These calculated values have been blurred a little, so none is exact.

The approximate r²SCAN prediction for the acceptor ionization energy (0/-) of Si on Y's site next to Zr on Y's site in cubic Y2O3 (Ia-3) is 4.6 eV.
Turning to a nearest-neighbor Te(Si)–Au(Si) pair in diamond cubic Si (remark: at or just beyond a band edge in HSE06), the approximate r²SCAN double donor level (2+/+) above Ev amounts to about -0.45 eV.
The double donor level (2+/+) above Ev for a nearest-neighbor N(O)–Ge(Ga) pair in monoclinic Ga₂O₃, according to approximate HSE, is about 0.60 eV.
When a nearest-neighbor Sn(Ga)–Si(Ga) pair in monoclinic ZnGaInO₄ (#10, atomically ordered alloy) (remark: at or just beyond a band edge in HSE06) is treated with approximate PBE0, the transition level (2+/0) above Ev is about 2.93 eV.
For a nearest-neighbor Va(Si)–P(Si) pair in 4H-SiC (#186) (remark: P_Si–v_Si(+1) can rearrange into a lower defect; P_Si–v_Si can rearrange into a lower defect), we find the approximate HSE donor level (+/0) above Ev to be 1.14 eV.
When a nearest-neighbor Se(Si)–Se(Si) pair in diamond cubic Si is treated with approximate r²SCAN, the donor level (+/0) above Ev is about 0.78 eV.
For a nearest-neighbor Hᵢ–Va(C) pair in cubic C (#227), approximate r²SCAN gives the acceptor ionization energy (0/-) as 2.0 eV.
The entry for a nearest-neighbor Sn(Si)–In(Si) pair in c-Si records the approximate HSE acceptor ionization energy (0/-) as 0.15 eV.
Note on a nearest-neighbor Zn(In)–N(P) pair in zinc-blende InP (remark: at or just beyond a band edge in HSE06): acceptor ionization energy (0/-) with approximate r²SCAN is about -0.6 eV.
What does approximate PBE0 give for the double acceptor level (-/2-) above Ev of a nearest-neighbor Va(N)–Hf(Al) pair in 2H-AlN? about 4.92 eV.
Using approximate PBE0, we find that the transition level (0/2-) above Ev for a nearest-neighbor Sr(Zr)–Ca(Zr) pair in monoclinic ZrO₂ (#14) (remark: the host may rearrange around Ca_Zr–Sr_Zr(0); the host may rearrange around Ca_Zr–Sr_Zr(-2)) is about 2.00 eV.
The approximate r²SCAN result for the donor level (+/0) above Ev of a nearest-neighbor Va(O)–Al(Zr) pair in monoclinic ZrO₂ is about 3.40 eV.
As for Ti on Hf's site next to a vacancy of Hf in monoclinic HfO2 (P21/c) (remark: the host may rearrange around Ti_Hf–v_Hf(-1); the host may rearrange around Ti_Hf–v_Hf(-2); Ti_Hf–v_Hf can rearrange into a lower defect), the double acceptor level (-/2-) above Ev with approximate HSE comes out at about 2.09 eV.
For a system consisting of Ga on In's site next to N on O's site in bixbyite In2O3 (Ia-3) (remark: the host may rearrange around Ga_In–N_O(+4)), the approximate r²SCAN transition level (4+/3+) above Ev is -0.82 eV.
